Machine-learning estimates, not calculations

Cl on C's site next to Ga on C's site in 4H-SiC (space group P63mc) was studied in ML-predicted HSE (remark: shallow levels aren't counted), where its (+2/+1) CTL above the VBM equals 2.21 eV. Within ML-estimated HSE, the Ge_{Zr}–Si_{O} pair in monoclinic ZrO2 (space group P2_1/c) (remark: shallow levels aren't counted) is found to have a (+4/+2) CTL above the VBM of 2.65 eV. Within ML-predicted r²SCAN, interstitial tellurium (Te_{i}) diffusion in corundum Al2O3 (doubly positive) is found to have a migration barrier of 2.45 eV. The Ba_{Hf}–O_{i} pair in HfO2 (space group Pca2_1) was studied in ML-predicted HSE (remark: shallow levels aren't counted), where its (0/−2) CTL above the VBM equals 1.76 eV.